Machine-learning estimates, not calculations

Task: estimate the ML-predicted HSE06 result for interstitial O and the Cr interstitial side by side in HfO2 (Pca21) (remark: shallow levels aren't counted).
Answer: transition level for 0/-1 relative to the VBM 3.51 eV

Task: estimate the surrogate HSE06 result for the W-on-Al substitution with W substituting for Al as its nearest neighbour in alpha-Al2O3 (remark: shallow levels aren't counted).
Answer: +6/+5 thermodynamic level (from VBM) 1.5 eV

Task: estimate the ML-HSE06 result for a complex of a vacancy on the Ga sublattice and Li at an interstitial site at nearest-neighbour separation in beta-Ga2O3 (remark: shallow levels aren't counted).
Answer: 0/-1 charge-state transition energy above the VBM 1.33 eV

Q: What does estimated HSE06 give for C on O's site next to In on Zr's site in monoclinic ZrO2 (remark: shallow levels aren't counted)?
A: The transition level above valence band (+1/0) is 3.21 eV.

Task: estimate the surrogate HSE06 result for the Re_Si-Zr_Si pair in silicon (remark: shallow levels aren't counted).
Answer: energy of the +1/0 transition above the valence band top 1.02 eV

Task: estimate the ML-HSE06 result for a complex of Al replacing a Si atom and Sb at a C site in 4H-SiC (remark: shallow levels aren't counted).
Answer: ε(+1/0) referenced to the valence band edge 0.67 eV